Estimated by a model fitted to DFT

Task: estimate the ML-predicted r2SCAN+rVV10 result for hexagonal AlB₂(10-11) on top of tetragonal V₈N(100).
Answer: W_sep 5.54 J/m²

Q: What does ML-predicted r2SCAN+rVV10 give for MoSi2-type TaNi₂(112) on top of delafossite PtCoO₂(11-20)?
A: The W_sep is 4.38 J/m².

Task: estimate the ML-predicted r2SCAN+rVV10 result for tetragonal Hf₃Si₂(100) on top of orthorhombic Pd₇Se₄(010).
Answer: W_sep 4.03 J/m²

Task: estimate the ML-predicted r2SCAN+rVV10 result for tetragonal Ga₂AsP(001) [zincblende (100)] on top of trigonal CaZn₂P₂(10-11).
Answer: W_sep 0.92 J/m²